These calculated values have been blurred a little, so none is exact

Task: estimate the approximate r2SCAN result for mobile interstitial Pd in the +2 charge state in TiO2 (anatase).
Answer: rate-limiting migration barrier (in all three dimensions) 1.75 eV